Mn7In2FePd7Rh14 (space group P4/mmm) / ML-DFT-r2SCAN / volume-specific absorption cross-section σ_abs/V of a small sphere in H₂O (400–700 nm) 13.5 μm²/μm³
Ti2BeB3 (space group Imma) / ML-DFT-r2SCAN / volume-specific absorption cross-section σ_abs/V of a small sphere in H₂O (400–700 nm) 13.4 μm²/μm³
Ba8CuPdPt (space group P-4m2) / ML-DFT-r2SCAN / volume-specific absorption cross-section σ_abs/V of a small sphere in H₂O (400–700 nm) 41.0 μm²/μm³
NbCu8 (space group I4/mmm) / ML-DFT-r2SCAN / volume-specific absorption cross-section σ_abs/V of a small sphere in H₂O (400–700 nm) 14.6 μm²/μm³
Zr2LaZn9 (space group R-3m) / ML-DFT-r2SCAN / volume-specific absorption cross-section σ_abs/V of a small sphere in H₂O (400–700 nm) 16.3 μm²/μm³
YMg3Al2Ag (space group Amm2) / ML-DFT-r2SCAN / volume-specific absorption cross-section σ_abs/V of a small sphere in H₂O (400–700 nm) 13.4 μm²/μm³
Zr4Au3Zn (space group Immm) / ML-DFT-r2SCAN / volume-specific absorption cross-section σ_abs/V of a small sphere in H₂O (400–700 nm) 19.1 μm²/μm³
HfMg6Zn5GaAu (space group Pmmm) / ML-DFT-r2SCAN / volume-specific absorption cross-section σ_abs/V of a small sphere in H₂O (400–700 nm) 11.1 μm²/μm³
Sc3ZrNi4 (space group P4/mmm) / ML-DFT-r2SCAN / volume-specific absorption cross-section σ_abs/V of a small sphere in H₂O (400–700 nm) 17.7 μm²/μm³
La3Ir2Ga4 (space group C2/m) / ML-DFT-r2SCAN / volume-specific absorption cross-section σ_abs/V of a small sphere in H₂O (400–700 nm) 16.9 μm²/μm³
Zn2Si5SnPt5Au4 (space group C2/m) / ML-DFT-r2SCAN / volume-specific absorption cross-section σ_abs/V of a small sphere in H₂O (400–700 nm) 16.6 μm²/μm³
AgSc (space group I4/mcm) / ML-DFT-r2SCAN / volume-specific absorption cross-section σ_abs/V of a small sphere in H₂O (400–700 nm) 25.5 μm²/μm³
La4Sn2Ge2As6Se (space group P2/m) / ML-r2SCAN+rVV10 / volume-specific absorption cross-section σ_abs/V of a small sphere in H₂O (400–700 nm) 10.6 μm²/μm³
Sc5CoPd2 (space group Pbam) / ML-DFT-r2SCAN / volume-specific absorption cross-section σ_abs/V of a small sphere in H₂O (400–700 nm) 17.5 μm²/μm³
Y3ZnRh4 (space group R-3m) / ML-DFT-r2SCAN / volume-specific absorption cross-section σ_abs/V of a small sphere in H₂O (400–700 nm) 21.7 μm²/μm³
NbZn2 (space group Fd-3m) / ML-DFT-r2SCAN / volume-specific absorption cross-section σ_abs/V of a small sphere in H₂O (400–700 nm) 14.1 μm²/μm³
LaIrAl4 (space group Cmcm) / ML-DFT-r2SCAN / volume-specific absorption cross-section σ_abs/V of a small sphere in H₂O (400–700 nm) 16.3 μm²/μm³
Sm20In3Ir9 (space group Pmm2) / ML-DFT-r2SCAN / volume-specific absorption cross-section σ_abs/V of a small sphere in H₂O (400–700 nm) 14.8 μm²/μm³
CaTi3In4Rh4AuBr3 (space group Pmmm) / ML-DFT-r2SCAN / volume-specific absorption cross-section σ_abs/V of a small sphere in H₂O (400–700 nm) 13.8 μm²/μm³
CaRh3Mo (space group Pm-3m) / ML-DFT-r2SCAN / volume-specific absorption cross-section σ_abs/V of a small sphere in H₂O (400–700 nm) 9.8 μm²/μm³
PdPtSe2 (space group P-4m2) / ML-DFT-r2SCAN / volume-specific absorption cross-section σ_abs/V of a small sphere in H₂O (400–700 nm) 11.8 μm²/μm³
ScZrIrPt (space group F-43m) / ML-DFT-r2SCAN / volume-specific absorption cross-section σ_abs/V of a small sphere in H₂O (400–700 nm) 24.5 μm²/μm³
Sc3Mn15In2Pd60 (space group P21) / ML-DFT-r2SCAN / volume-specific absorption cross-section σ_abs/V of a small sphere in H₂O (400–700 nm) 14.2 μm²/μm³
Ba3TiZnIn2Ag2 (space group P63/mmc) / ML-DFT-r2SCAN / volume-specific absorption cross-section σ_abs/V of a small sphere in H₂O (400–700 nm) 23.7 μm²/μm³